Formula & Symmetry & Case & Method & Tr(κ_L)/3 of the isotopically pure material at 300 K (BTE, r2SCAN functional) [W/m-K] \\
\hline
SmZrS6 & Pm & temperature: 300 & ML-r2SCAN+rVV10 & 5 \\